Surrogate-model predictions

The O-on-C substitution adjacent to one Cr atom in an interstitial position in 4H-SiC was studied in surrogate HSE06 (remark: shallow levels aren't counted), where its energy of the +3/+2 transition above the valence band top equals 0.46 eV.
Within ML-predicted HSE06, the Cu_Hf-La_Hf complex in monoclinic HfO2 is found to have a Fermi-level-dependent binding energy at the conduction band's bottom of -0.13 eV.